# Values estimated by a neural network for known or invented materials (not simulated directly)

Formula; Space group; Case; Theory; Remark; Result
BeNa2S4Si; I-4, no. 82; temp. 300 K; ML-r²SCAN; -; isotopically pure lattice thermal conductivity 1.85 W/(m K)
TbIn6Pb6; Cmcm; -; ML-r²SCAN; -; formation energy -0.09 eV/atom
Nb9Sb6V; Cc, no. 9; Nb–V exchange defect, charge: 0; ML-r²SCAN; -; energy to exchange two nearby atoms 0.25 eV
As3Na12PS16; Pnma, no. 62; -; ML-r2SCAN and r2SCAN+rVV10; -; static dielectric constant 8.3
Yb3Si5 on top of c-BN (110); -; -; ML-r²SCAN; -; interface energy 3.41 J/m²
Os(0001) on AlPO4(10−12) (berlinite structure); -; -; ML-r2SCAN+rVV10; this method failed a lab check; work of separation 0.97 J/m²
C14H20CoN18S2; P-1, no. 2; -; ML-HSEsol; -; formation energy 0.05 eV/atom
P2Pd3S8; P-3m1, no. 164; substitutional Cl impurity at the S site (Cl_S); ML-HSE06; further charges may be stable; transition level above valence band (+1/0) 1.94 eV
Au6Ca6Cu3Ni6Pd4; Pmm2, no. 25; -; ML-r2SCAN, quasi-harmonic to first order; -; mean linear thermal expansion at 300 K by r2SCAN 14.3 10⁻⁶/K
BaCdMgO4Sr; P2/c, no. 13; -; ML-r²SCAN; -; shear modulus 39.1 GPa
a-HfO2 with a crystalline TaWN2 metal gate; -; -; ML-r²SCAN; a learned potential made the glass; unrelaxed work of separation 1.36 J/m²
BaMg4Sb3; P4/mmm, no. 123; -; ML-r²SCAN; -; predicted band gap 0.00 eV
(10-12)-oriented In3N5W surface; P63/mmc, no. 194; -; ML-r2SCAN+rVV10; -; surface energy 1.10 J/m2
Bi(0001) on KMgF3(110) (cubic perovskite structure); -; -; ML-r2SCAN+rVV10 with HSE06 band edges; -; electron barrier 3.63 eV
RhSn2 on c-BN(110); -; -; ML-r2SCAN with HSE06 band edges; this method failed a lab check; electron barrier 2.36 eV
BaO12Ti6; R-3, no. 148; -; ML-r²SCAN; -; predicted band gap 0.00 eV
Ce4CuO9; Fmmm, no. 69; -; ML-r²SCAN; -; formation energy -3.29 eV/atom
glassy Si0.74Ba0.26O0.71N0.68; -; -; ML-r2SCAN+rVV10; a learned potential made the glass; Young's modulus 92 GPa
CdGeAs2 (101) [I-42d] with a Pd (111) [Fm-3m] overlayer; -; -; ML-r2SCAN+rVV10 with HSE06 band edges; this method failed a lab check; electron barrier 0.23 eV
HfNiMg; F-43m; (110) surface; an ML model of the study of adsorption in HSE06 (starting from r2SCAN's structures); -; adsorption energy of H by HSE06 -1.03 eV
melt-quenched amorphous Al55Fe45 (at.%, ρ = 2.189 g/cm³); -; -; ML-r2SCAN+rVV10; a learned potential made the glass; Young's modulus 141 GPa
C2MnO6Ti; Cm, no. 8; -; ML-r2SCAN+U; -; predicted band gap 2.10 eV
AuInMg; P-62m, no. 189; -; ML-r2SCAN+rVV10; -; bulk modulus 79 GPa
LaPd3 on AlN(000-1); -; -; ML-r2SCAN with HSE06 band edges; this method failed a lab check; electron barrier 3.31 eV